Estimated by a model fitted to DFT

Within ML-estimated r2SCAN+rVV10, Fm-3m KI(100) on P-3m1 CaMg2N2(10-11) is found to have an ideal work of separation of 0.27 J/m^2.